Output of a DFT surrogate for materials that may not exist.

[ML-HSE06 + spin-orbit coupling] InAlAs (In content 81.25%)/InP heterojunction, (110) orientation, at the in-plane lattice constant of Hg₀.₃₇₅Mg₀.₆₂₅S (remark: this method failed a lab check): valence-band edge of In₀.₈₁₂₅Al₀.₁₈₇₅As above that of InP = 0.49 eV